Estimates for ideal, clean interfaces

compound; functional; remark; work of separation [J m⁻²]
FeCo(110) (Pm-3m) on top of TaTe4(100) (P4/mcc); ML-predicted r2SCAN+rVV10; -; 1.39
HoRh(100) (Pm-3m) on top of Nb2AlC(0001) (P63/mmc); ML-predicted r2SCAN+rVV10; -; 4.59
Ni3P(110) (I-4) on top of MnPd(001) (P4/mmm); ML-predicted r2SCAN+rVV10; -; 3.31
P63/mmc WS2(0001) on Fm-3m ScN(100); ML-predicted r2SCAN+rVV10; -; 0.5
SrNbO3(101) (Pnma) on top of TaIr3(110) (Pm-3m); ML-predicted r2SCAN+rVV10; -; 3.16
PtIn2(110) (Fm-3m) on top of ScGe(010) (Cmcm); ML-predicted r2SCAN+rVV10; -; 1.73
Au(100) (Fm-3m) on top of NdSb(100) (Fm-3m); ML-predicted r2SCAN+rVV10; -; 1.73
Fm-3m CoSi2(111) on Fm-3m Cs2GeF6(111); ML-predicted r2SCAN+rVV10; this method failed a lab check: work of separation; 0.39